Approximate values: calculated results with some random noise added.

For a Mg$_{0.8125}$Hg$_{0.1875}$S/ZnSe heterostructure, coherently strained to (001)-oriented ZnSe, we find the approximate HSE06+SOC conduction band offset ΔE$_{c}$ (positive if lower in Hg$_{0.1875}$Mg$_{0.8125}$S) to be 0.1 eV.
In this work, the valence band offset ΔE$_{v}$ (positive if lower in CaS) for cubic GaN(100) on top of cubic CaS(100) at the approximate r²SCAN+rVV10 with HSE06 band edges level is 0.19 eV.
Q: What is the approximate r²SCAN energy at the top of the highest solute-atom jump for Bi migration by the vacancy mechanism in SiC (F-43m, 3C, on Si's site, paired with a vacancy of Si, charge 0, unpaired electrons: 1) (remark: The lowest form's or the saddle's largest moves, in the smaller cell and then in HSE06, add up to over 0.8 Å, so HSE06's value is less sure)? A: about 4.6 eV.
Within approximate HSE06, the metastable E$_{CBM}$ - E(+1/+2) for the Ga–C complex (Ga$_{\mathrm{i}}$–C$_{\mathrm{O}}$) in monoclinic Ga$_{2}$O$_{3}$ comes to about 2.63 eV.
Result for the Ge–Fe complex (Ge$_{\mathrm{Ga}}$–Fe$_{\mathrm{Ga}}$) in wurtzite GaN (P6$_{3}$mc), approximate HSE06 level, E$_{bind}$ (positive means attraction) for neutral pair from neutral constituents: 0.51 eV.
Using approximate HSE06, we find that the E$_{bind}$ (positive means attraction) for neutral pair from neutral constituents for the vacancy–Sn complex (V$_{\mathrm{Ga}}$–Sn$_{\mathrm{In}}$) in CuAu-type InGaAs$_{2}$ (an ordered alloy) (remark: Sn_In–v_Ga can rearrange into a lower defect; v_Ga can rearrange into a lower defect) is 1.46 eV.
In the approximate r²SCAN+rVV10 with HSE06 band edges description of BiOCl monolayer contacted by RuAl(110) (remark: this method failed a lab check: a barrier's change between two contacts, against spectra), the n-SBH is 0.30 eV.
At the approximate r²SCAN level, the energy at the top of the highest solute-atom jump for the P–vacancy pair moving on the N sublattice in wurtzite GaN (P6$_{3}$mc, singly positive) is 3.86 eV.
The approximate r²SCAN functional places the energy for Ge-site substitution in the second Si$_{0.75}$Ge$_{0.25}$ atomic layer with respect to the main interfacial site for an interfacial Zn_Ge or Zn_Si defect in the Si$_{0.75}$Ge$_{0.25}$/Si(110) heterostructure (1.19×10¹⁴ per cm²) (remark: the alloy is an ordered stand-in) at about 0.02 eV.
For an AlSb$_{0.125}$As$_{0.875}$/Ga$_{0.5}$Al$_{0.5}$As heterostructure, coherently strained to (001)-oriented In$_{0.4375}$Al$_{0.5625}$P, approximate HSE06+SOC gives the valence band offset ΔE$_{v}$ (positive if lower in Al$_{0.5}$Ga$_{0.5}$As) as about 0.1 eV.
The approximate r²SCAN (VASP, unrelaxed) functional places the change in n-type Schottky barrier height for P for Si in plane 4 (site 1, with 2 Ge and 2 Si as neighbours) at a contact of amorphous Ti0.62(Si,Ge)0.38 on Si0.5Ge0.5, sample 1 at about -0.72 eV.
The table lists the approximate PBE0 E(-3/-2) - E$_{VBM}$ for the Ti–Al complex (Ti$_{\mathrm{Hf}}$–Al$_{\mathrm{Hf}}$) in monoclinic HfO$_{2}$ as 5.6 eV.
Within approximate r²SCAN (Ansatz, relaxing), the E$_{seg}$ per defect for a (10$\bar{1}$1) grain boundary in ruthenium with carbon filling interstice 1 and sulfur replacing the host atom at the open site comes to about -0.79 eV.
The approximate r²SCAN data give the strongest segregation energy for C dissolved in Ir at 900 K as -1.67 eV.
In the case of the vacancy–Te complex (V$_{\mathrm{Ga}}$–Te$_{\mathrm{As}}$) in CuAu-I ordered InGaAs$_{2}$ (an ordered alloy) (remark: v_Ga can rearrange into a lower defect), the E$_{bind}$ (positive means attraction) for neutral pair from neutral constituents from approximate HSE06 is 1.57 eV.
Evaluating the metastable E(-1/0) - E$_{VBM}$ for a C-for-O substitution (C$_{\mathrm{O}}$) in monoclinic HfO$_{2}$ (P2$_{1}$/c) with approximate PBE0 gives about 3.63 eV.
